Estimated by a model fitted to DFT

{"compound": "α-Al2O3", "system": "1NN complex of a single Sn atom replacing Al with the C-on-O substitution", "method": "surrogate HSE06", "remark": "shallow levels aren't counted", "-1/-3 level, VBM-referenced [eV]": 7.14}
{"compound": "wurtzite AlN", "system": "Mn on the Al sublattice with the Sr-on-Al substitution as its nearest neighbour", "method": "ML-HSE06", "remark": "shallow levels aren't counted", "position of the -1/-2 level above the VBM [eV]": 3.17}
{"compound": "A-type La2O3", "system": "Ca_La substitutional defect paired with the Y_La substitutional defect at nearest-neighbour distance", "method": "ML-HSE06", "remark": "shallow levels aren't counted", "+1/0 level, VBM-referenced [eV]": 0.63}
{"compound": "4H-SiC", "system": "barium replacing a carbon atom paired with substitutional beryllium on the carbon sublattice", "method": "surrogate HSE06", "remark": "shallow levels aren't counted", "ε(+1/0) referenced to the valence band edge [eV]": 1.03}
{"compound": "β-Si3N4", "system": "Ca on Si's site next to O on N's site", "method": "ML-estimated HSE06", "remark": "shallow levels aren't counted", "position of the 0/-1 level above the VBM [eV]": 1.08}
{"compound": "wurtzite GaN", "system": "extra N atom between lattice sites and one Hf atom in place of a host Ga atom side by side", "method": "ML-predicted HSE06", "remark": "shallow levels aren't counted", "energy of the +1/0 transition above the valence band top [eV]": 1.7}
{"compound": "bulk 2H-WSe2", "system": "Cd_W-Fe_i pair", "method": "surrogate HSE06", "remark": "shallow levels aren't counted", "transition level above valence band (-1/-2) [eV]": 1.38}
{"compound": "anatase TiO2", "space_group": "I41/amd", "system": "La on Ti's site next to Mg on Ti's site", "method": "surrogate HSE06", "remark": "shallow levels aren't counted", "energy of the 0/-1 transition above the valence band top [eV]": 1.14}
{"compound": "HfO2", "space_group": "Pca21", "system": "nearest-neighbour pair of B occupying one Hf site and B occupying one Hf site", "method": "ML-predicted HSE06", "remark": "shallow levels aren't counted", "0/-2 level, VBM-referenced [eV]": 1.6}
{"compound": "zinc-blende GaAs", "system": "1NN complex of Te substituting for As with an extra Cl atom between lattice sites", "method": "ML-HSE06", "remark": "shallow levels aren't counted", "transition level above valence band (+2/0) [eV]": 0.35}
{"compound": "cubic Y2O3", "space_group": "Ia-3", "system": "Nb on the Y site next to interstitial H", "method": "estimated HSE06", "remark": "shallow levels aren't counted", "location of ε(+3/+1) above the valence band edge [eV]": 2.78}
{"compound": "Si", "system": "complex formed by Mn at an interstitial site and vanadium at an interstitial site", "method": "ML-predicted HSE", "remark": "shallow levels aren't counted", "double donor level (1+/2+) above E_v [eV]": 0.49}
{"compound": "wurtzite ZnO", "space_group": "P63mc", "system": "C at an O site paired with a Se atom occupying an O site", "method": "ML-HSE06", "remark": "shallow levels aren't counted", "0/-1 ionization level above the VBM [eV]": 2.21}
{"compound": "zircon-type ZrSiO4", "system": "one F atom in place of a host O atom as a nearest neighbour of substitutional B on the Zr site", "method": "ML-estimated HSE06", "remark": "shallow levels aren't counted", "location of ε(-2/-3) above the valence band edge [eV]": 6.45}
{"compound": "cubic AlAs", "system": "Sc on Al's site next to a vacancy of As", "method": "ML-estimated HSE06", "remark": "shallow levels aren't counted", "transition level for -1/-2 relative to the VBM [eV]": 2.07}
{"compound": "argutite (GeO2)", "system": "nearest-neighbor pair of an extra, interstitial Li atom and N at an O site", "method": "ML-predicted HSE06", "remark": "shallow levels aren't counted", "position of the +6/+4 level above the VBM [eV]": 0.09}
{"compound": "monoclinic ZrO2", "system": "complex of Ag at a Zr site and interstitial Cr", "method": "surrogate HSE06", "remark": "shallow levels aren't counted", "position of the -2/-3 level above the VBM [eV]": 4.66}
{"compound": "wurtzite BeO", "space_group": "P63mc", "system": "interstitial H next to interstitial vanadium (V, which isn't a vacancy)", "method": "ML-predicted HSE06", "remark": "shallow levels aren't counted", "double donor level (2+/+) above Ev [eV]": 4.05}
{"compound": "germanium", "system": "complex formed by substitutional vanadium and the vacancy", "method": "ML-estimated HSE06", "remark": "shallow levels aren't counted", "transition level ε(1-/2-) measured from the VBM [eV]": 0.47}
{"compound": "rhombohedral LaAlO3", "system": "complex of Mo occupying one Al site and the Y_Al substitutional defect at nearest-neighbour separation", "method": "ML-estimated HSE06", "remark": "shallow levels aren't counted", "+1/0 level relative to the VBM [eV]": 4}
{"compound": "diamond (C)", "system": "In occupying one C site adjacent to a vacant C site", "method": "ML-estimated HSE06", "remark": "shallow levels aren't counted", "ε(+1/0) referenced to the valence band edge [eV]": 0.53}
{"compound": "rutile SnO2", "system": "Si on the Sn sublattice adjacent to S on the O sublattice", "method": "ML-HSE06", "remark": "shallow levels aren't counted", "+4/+2 level, VBM-referenced [eV]": 1.15}
{"compound": "h-BN", "space_group": "P63/mmc", "system": "Mn occupying one B site directly beside one Al atom in place of a host B atom", "method": "ML-predicted HSE06", "remark": "shallow levels aren't counted", "0/-1 ionization level above the VBM [eV]": 3.21}
{"compound": "bixbyite In2O3", "space_group": "Ia-3", "system": "Ba_In-Zn_In pair", "method": "ML-predicted HSE06", "remark": "shallow levels aren't counted", "+1/0 charge-state transition energy above the VBM [eV]": 0.65}